Approximate values from a learned model for known or invented materials

We ran ML-r2SCAN on hermannroseite (CaCu(PO4)(OH)) and found that its static ε_r is 9.2.

We ran ML-r2SCAN on Au3Zn on ZnTe(001) and found that its energy per unit interface area is 0.62 J/m².

We ran ML-r2SCAN+rVV10 on the Ce(001)/Zr-ended Zr2SnC(0001) (211 MAX structure) interface (remark: this method failed a lab check) and found that its ideal work of separation is 2.95 J/m².

We ran ML-r2SCAN on ZrO2 with a largely disordered Ca3Ir metal gate, with 2 interfacial O atoms per nm² (remark: a learned potential made the glass; this method failed a lab check) and found that its effective metal work function is 3.47 eV.

We ran ML-r2SCAN with hybrid band edges on Si with a Si0.9Al0.1O1.19N0.51 overlayer (remark: a learned potential made the glass; this method failed a lab check) and found that its ΔE_c (Si0.9Al0.1O1.19N0.51 relative to Si) is 2.45 eV.

We ran ML-RPBE on the (130) surface of Ti2NbSi (space group Cmcm) and found that its DFT (RPBE) adsorption energy for N* is -2.64 eV.

We ran ML-r2SCAN+rVV10 on Al(111) on Bi2O3(010) (bismite structure) (remark: this method failed a lab check) and found that its ideal work of separation is 1.03 J/m².

We ran ML-r2SCAN on Cr2HfAs (space group Pnma) and found that its plasma energy ħω_p (r2SCAN) is 1.75 eV.